Fm-3m BaS (100) on top of P4/nmm ZrS (001); ML-r2SCAN+rVV10 (remark: this method failed a lab check); work of separation: 0.6 J/m²
Fm-3m SrS (100) on top of Pnma NdGaO3 (100); ML-r2SCAN+rVV10 (remark: this method failed a lab check); work of separation: 0.8 J/m²
Pm-3m SmRh (100) on top of C2/c BiVO4 (11-1), fit 4; ML-r2SCAN+rVV10 (remark: this method failed a lab check); work of separation: 2.7 J/m²
Fm-3m CaSe (100) on top of I-42d CuGaS2 (110); ML-r2SCAN+rVV10 (remark: this method failed a lab check); work of separation: 0.4 J/m²